However they are worded, all statements below give machine-learned estimates of the named method's results, not calculations or measurements. Some random noise has been added.

Applied to one Co atom in an interstitial position at the interface that Si(110) forms with Ga (remark: an idealized interface), ML-estimated r2SCAN gives the minimum segregation energy (interface minus semiconductor interior, at the most favourable site) as -2.5 eV.
In the ML-estimated r2SCAN description of an extra Ru atom between lattice sites at the interface between Rh2Ge (Co2Si type) and Si(001) (remark: an idealized interface), the segregation energy per dopant atom is -2.3 eV.
Evaluating the interface segregation energy (referenced to the dopant inside the semiconductor, negative if the best interface site attracts it) for P at a site normally held by Si in the interfacial region of SrGe/Si(110) (remark: an idealized interface) with ML-estimated r2SCAN gives about -1.58 eV.
We report the ML-estimated r2SCAN interface segregation energy for the Au_i defect at the buried interface of CoSi2-covered SiGe(110) (remark: an idealized interface) as -1.4 eV.
For reference, the ML-estimated r2SCAN dopant segregation energy (positive if the dopant prefers the semiconductor interior to every interface site) for the H interstitial sitting between the Pd film and the SiGe(110) surface (remark: an idealized interface) is -1.2 eV.
ML-estimated r2SCAN predicts the energy of segregation (dopant at the optimal interface site minus dopant in the semiconductor) for the Cl_i defect at the interface between Er3Si5 and Ge(001) (remark: an idealized interface) to be -3.9 eV.
For the energy of segregation (dopant at the optimal interface site minus dopant in the semiconductor) of the Na interstitial at the interface that Si(111) forms with CuAl (relaxed from COD 9017528) (remark: an idealized interface), ML-estimated r2SCAN yields -0.8 eV.
Going by ML-estimated r2SCAN, the segregation energy (dopant energy at the best interface site minus that inside the semiconductor) for interstitial O located at the Ge(110)/RhTe2 (relaxed from COD 1538719) boundary (remark: an idealized interface) should be 0.1 eV.
Our ML-estimated r2SCAN estimate of the segregation energy per atom (most stable interface position minus a position inside the semiconductor) for an interface between Pt2Ge and Si(111) containing F at an interstitial site (remark: an idealized interface) is -0.7 eV.
The ML-estimated r2SCAN result for the segregation energy (final minus initial energy as the dopant leaves the semiconductor interior for the best interface site) of an interface between Y (hcp) and Si(110) containing one Au atom in an interstitial position (remark: an idealized interface) is about -4.09 eV.
ML-estimated r2SCAN segregation energy (minimum dopant energy over interface sites minus its energy within the semiconductor) for substitutional Al on the Si site at the junction of PtSn4 and Si(110) (remark: an idealized interface): -1.5 eV.
The ML-estimated r2SCAN value of the interfacial segregation energy (energy at the preferred interface site, taking the semiconductor interior as zero) for an extra Al atom between lattice sites located at the Si3Ge(001)/amorphous HfO2 boundary (remark: an idealized interface; a learned potential made the glass) is -3.90 eV.
The short answer is that the ML-estimated r2SCAN segregation energy per atom (most stable interface position minus a position inside the semiconductor) for the As_Si substitutional defect where YH2 meets Si(001) (remark: an idealized interface) is about -1.32 eV.
The ML-estimated r2SCAN number for the interface segregation energy (referenced to the dopant inside the semiconductor, negative if the best interface site attracts it) of Te on the Si sublattice located at the Si(111)/TiAl3 boundary (remark: an idealized interface) is about -2.4 eV.
ML-estimated r2SCAN | the amorphous Y2O3/SiGe(001) heterointerface hosting the Ru_i defect (remark: an idealized interface; a learned potential made the glass) | interface segregation energy | -0.7 eV
